Within ML-r²SCAN+rVV10, the TiO2-terminated cubic perovskite-type BaTiO3 (001)/Tl (0001) interface (remark: this method failed a lab check) is found to have a work of separation W_sep of 0.73 J/m². Ca2Sr3As3Si4 [P-62m] was studied in ML-r2SCAN, where its bulk modulus B equals 52 GPa. Within ML-r²SCAN+rVV10, the (110) surface of Rb2SnSeS2 [C2/m] (from the bulk band edges) is found to have an ionization potential of 4.77 eV. Within ML-HSE06, V(Zn) in Al8 As7 Bi1 S8 Zn8 [R3m] (remark: further charges may be stable) is found to have a (0/-) acceptor level above the valence band of 0.30 eV. Within ML-HSE06, Al1 B3 Mg1 O9 Sr2 [P6_3/m] is found to have a high-frequency dielectric constant of 2.86. amorphous Si79Zr16Mg5 oxynitride with 36% N was studied in ML-r²SCAN+rVV10 (remark: a learned potential made the glass), where its modulus of elasticity in tension equals 127 GPa. a stack with a mixed oxide of lithium (75%) and tantalum (25%) between amorphous SiO2 and amorphous HfO2 was studied in ML-r2SCAN (remark: a learned potential made the glass; this method failed a lab check; the HfO2 is largely crystalline), where its threshold voltage shift ΔVth equals -0.818 V. Within ML-r²SCAN+rVV10, Br1 Ca1 Cl4 Na1 Sn1 [P2_1/c] is found to have a me* of 0.90 m_e. a Cu2 Dy1 P2(21-30) slab [P-3m1] was studied in ML-r2SCAN, where its r²SCAN adsorption energy of S equals -1.15 eV. Al2 B6 Cd4 N1 Ti7 [P3m1] was studied in ML-r2SCAN, where its elastic shear modulus equals 93 GPa. a ZrIr3/InAlP2 (001) Schottky contact was studied in ML-r2SCAN, where its areal energy density of the interface equals 0.17 J/m². Br8 Cs3 K4 Na1 [R-3m] was studied in ML-r²SCAN+rVV10, where its mh equals 4.0 m_e. Within ML-r²SCAN+rVV10, the valentinite-type Sb2O3 (100)/Sn (100) interface (remark: this method failed a lab check) is found to have a work of separation W_sep of 0.23 J/m². Within ML-r2SCAN, Cs2 H6 Ir1 Na1 [P-3m1] (at 300 K) is found to have an isotope-pure lattice thermal conductivity (LTC) of 2.44 W/m·K. Within ML-r²SCAN+rVV10, amorphous phosphorus gallium oxide (P0.8Ga0.2O2.3) (remark: a learned potential made the glass) is found to have a modulus of elasticity in tension of 54 GPa. Within ML-r2SCAN, Ag1 B1 Ir3 La1 [Pm-3m] is found to have a predicted band gap Eg of 0.00 eV. O6 Ra2 U1 Zr1 [Fm-3m] was studied in ML-r²SCAN+U, where its predicted band gap Eg equals 1.59 eV. Within ML-BEEF-vdW, on RPBE's structures, a Mo11 N16(01-12) slab [R-3m] is found to have an energy of adsorption Ead of hydrogen at the BEEF-vdW level of -0.83 eV. Within ML-r2SCAN, largely disordered Ni3Sr/amorphous ZrO2 (remark: a learned potential made the glass) is found to have an unrelaxed W_sep of 3.04 J/m². a two-layer SSe slab was studied in ML-r²SCAN+rVV10 (remark: this method failed a lab check), where its ideal work of separation equals 0.275 J/m². a Mg1 P2 Sn1(112) slab [P-4m2] was studied in ML-r2SCAN, where its surface energy σ equals 0.81 J/m². Cl8 K2 Mn1 Tl1 [P-1] was studied in ML-r²SCAN+U+rVV10, where its me* equals 4.3 m_e. Within ML-r²SCAN with HSE06 band edges, Mg on Sb's site in RhSb2 [P21/c] (in the growth that favours it most) (remark: further charges may be stable) is found to have a formation energy (EF = Eg/2) of 1.10 eV. an Al0.875Ga0.125As/ZnSe heterostructure, (001) orientation, at the in-plane lattice constant of GaAs was studied in ML-HSE06 + SOC (remark: this method failed a lab check), where its conduction-band edge of ZnSe above that of Al0.875Ga0.125As equals -0.19 eV.